compound; symmetry; method; predicted electronic band gap [eV]
Na3OCl; Pm-3m; ML-HSE06; 3.54
barium magnesium bismuth arsenide Ba2MgBiAs; #36; ML-HSE06; 1.13
C24H32O5; P1; ML-HSE06; 4.76
magnesium scandium zirconium nitride MgScZrN3; #160; ML-HSE06; 2.02
barium silver tin sulfide BaAg2SnS4; #152; ML-HSEsol; 1.92
lutetium tantalum oxide LuTa3O9; #4; an ML model of an optimally tuned hybrid with spin-orbit coupling; 5.33
Hg3Cd12Zn3Te4Se12S2; #5; ML-G0W0 with spin-orbit coupling; 1.28
La2N2Se; #15; ML-HSE06; 1.32
MnCrSbO6; P42nm; ML-HSE06; 2.66
gallium cobalt rhodium oxide Ga2CoRhO6; #11; ML-HSE06; 2.33
ordered CoGaTe0.5S1.5; #5; ML-DD-r2SCANH with spin-orbit coupling; 1.66
Sc4Lu2Si3Cl6; #6; ML-HSE06; 0.08
SnInAu2ScTh; #115; ML-HSE06; 0.21
aluminum tungsten molybdenum oxide Al7W12MoO48; #1; ML-HSE06; 2.91
barium palladium germanide Ba2PdGe6; #194; ML-HSE06; 0.00
Li2TiN2; Ibam; ML-GW (G0W0 from r2SCAN); 3.35
LaScSe3; Pnma; ML-G0W0 with spin-orbit coupling; 1.77
Ca2GeSeS2; #11; ML-HSE06; 1.58
La3TeSeBr; #70; ML-HSE06; 0.00
AgSc3SiSe7; #173; ML-DD-r2SCANH with spin-orbit coupling; 2.16
AuOCl (gold oxychloride); #14; ML-HSE06+D3; 2.58
strontium zinc tin arsenide Sr16Zn7SnAs16; #1; ML-GW (G0W0 from r2SCAN); 1.19
CaSr2Li4Si2N6; #12; ML-HSE06; 3.65
BaRhF5; P212121; ML-HSE06; 3.93
Al2GeO5; Cmcm; ML-GW (G0W0 from r2SCAN); 7.26
ordered In2Se1.75S1.25; #44; ML-HSE06; 1.46
C10H5Br4SnO2; #2; ML-HSE06; 2.43
K4Ge4Te2As2O19; #146; ML-DD-RSH-CAM with spin-orbit coupling; 5.99
Fe8Si7CO28; #1; ML-HSE06; 3.50
Rh3CoPt4; I4/mmm; ML-HSE06; 0.00
ordered Mg0.5Cd0.25Zn0.25Se; #121; ML-G0W0 with spin-orbit coupling; 3.20
ordered Cs0.5K0.5BaN; #186; ML-HSE06; 1.13